The numbers that follow are not calculations or measurements: all are machine-learned estimates of what the specified method would give. Some random noise has been added.

For the segregation energy (final minus initial energy as the dopant leaves the semiconductor interior for the best interface site) for Be at a site normally held by Si at the interface that Si(001) forms with Tb$_2$O$_3$ (remark: an idealized interface; a learned potential made the glass), the ML-predicted DFT (r2SCAN) value is -2.3 eV.
With exchange and correlation described by ML-predicted DFT (r2SCAN), the best-site segregation energy for a single S interstitial sitting between the Cu film and the SiGe(110) surface (remark: an idealized interface) is -1.9 eV.
This section concerns the C interstitial at the plane of contact between CuTe and Si(001) (remark: an idealized interface), whose segregation energy in ML-predicted DFT (r2SCAN) is about -1.1 eV.
The entry for substitutional B on the Ge site at the interface of Ge(111) with an overlayer of Ir$_2$Si (remark: an idealized interface) records the ML-predicted DFT (r2SCAN) segregation energy (negative when the best interface site is more stable than a site inside the semiconductor) as about -0.9 eV.
With ML-predicted DFT (r2SCAN), the best-site segregation energy (interface minus semiconductor interior) for one Nb atom in an interstitial position at the ZrPt$_3$/Ge(110) interface (remark: an idealized interface) is -3.1 eV.
The best-site segregation energy that ML-predicted DFT (r2SCAN) assigns to an interstitial O atom at the Si(110) face beneath a layer of Gd$_3$Si$_5$ (AlB2 type with ordered vacancies) (remark: an idealized interface) is -1.6 eV.
The ML-predicted DFT (r2SCAN) number for the interface segregation energy of Ge on the Si sublattice at the interface of Si(001) with an overlayer of YSb (remark: an idealized interface) is -0.3 eV.
For the Ag_i defect at the interface that Ge(001) forms with Li (remark: an idealized interface), the segregation energy (minimum dopant energy over interface sites minus its energy within the semiconductor) at the ML-predicted DFT (r2SCAN) level of theory is -1.2 eV.
What does ML-predicted DFT (r2SCAN) give for the segregation energy (dopant energy at the best interface site minus that inside the semiconductor) of the S_Ge substitutional defect at the boundary between Ge(001) and a film of Ga (remark: an idealized interface)? -2.9 eV.
Next is Mn at an interstitial site at the plane of contact between Hf$_5$Ge$_3$ (Mn5Si3 type) and SiGe(001) (remark: an idealized interface), where ML-predicted DFT (r2SCAN) puts the interfacial segregation energy (energy at the preferred interface site, taking the semiconductor interior as zero) at -2.6 eV.
Within the ML-predicted DFT (r2SCAN) approximation, the best-site segregation energy (interface minus semiconductor interior) for a single C interstitial at the buried interface of Ca$_5$Ge$_3$-covered Si(110) (remark: an idealized interface) takes the value -1.82 eV.
In the ML-predicted DFT (r2SCAN) description of Au at an interstitial site sitting between the TiNi$_2$Ga (relaxed from COD 1522461) film and the Si(001) surface (remark: an idealized interface), the segregation energy (negative when the best interface site is more stable than a site inside the semiconductor) is about -1.4 eV.
ML-predicted DFT (r2SCAN) predicts the segregation energy (best interface site versus semiconductor bulk, negative values favour pile-up) for VP$_4$ on SiGe(001) with a single C interstitial at the interface (remark: an idealized interface) to be about -2.6 eV.
